The following values are all machine-learning estimates of the named functional's results, rather than calculations or measurements. Some random noise has been added.

When vanadium at an interstitial site where Be meets SiGe(001) (remark: an idealized interface) is treated with ML-estimated r2SCAN, the segregation energy (negative when the best interface site is more stable than a site inside the semiconductor) is -2.0 eV.
Question: For the Cu interstitial at the boundary between Si(001) and a film of TaGe2 (remark: an idealized interface), what is the bulk-to-interface transfer energy (dopant energy at the best interface site minus that in the semiconductor) in ML-estimated r2SCAN? Answer: -1.37 eV.
The segregation energy (final minus initial energy as the dopant leaves the semiconductor interior for the best interface site) that ML-estimated r2SCAN assigns to Zn (hcp) on Si(111) with interstitial Al at the interface (remark: an idealized interface) is -2.04 eV.
ML-estimated r2SCAN | the Tm/SiGe(110) heterointerface hosting substitutional Sn on the Si site (remark: an idealized interface) | interface segregation energy (referenced to the dopant inside the semiconductor, negative if the best interface site attracts it) | -0.29 eV
We report the ML-estimated r2SCAN segregation energy (final minus initial energy as the dopant leaves the semiconductor interior for the best interface site) for C on the Si sublattice at the SiGe(001) face beneath a layer of Nb5Si3 (remark: an idealized interface) as -1.8 eV.
What does ML-estimated r2SCAN give for the segregation energy per dopant atom of an extra Cl atom between lattice sites placed at the GdSi2-on-Ge(001) interface (remark: an idealized interface)? -5.2 eV.
